Neural-network predictions for possibly hypothetical materials (not first-principles results):

When VFeC2 (#121) is calculated with ML-r²SCAN, the mean atomic volume is 9.23 A^3/atom.
When Sc3GaO4 (#148) is calculated with ML-r²SCAN, the mean atomic volume is 13.4 A^3/atom.
We ran ML-r²SCAN on Y3Sc3Sb2Se6 (#11) and found that its mean atomic volume is 25.9 A^3/atom.
We ran ML-r2SCAN+rVV10 on In6Ge5 (#26) and found that its mean atomic volume is 25.5 A^3/atom.